Q: What does ML-r2SCAN with spin–orbit coupling give for LaAsOSe2 (space group P4/nmm)?
A: The valence spin splitting is 0.00 meV.

Task: estimate the ML-r2SCAN with HSE06 band edges result for indium incorporated on the cadmium sublattice (InCd) in AgCd2GaO4 (space group Pmn2_1) (in the growth that favours it most) (remark: further charges may be stable).
Answer: formation energy with Fermi level at valence band top (charge -1) 3.02 eV

Task: estimate the ML-DFT-r2SCAN result for ZrMg2Ag (space group I4/mmm).
Answer: Poisson ratio 0.291

Task: estimate the ML-DFT-r2SCAN result for NbPPdRh (space group P-3m1).
Answer: Young's modulus 169 GPa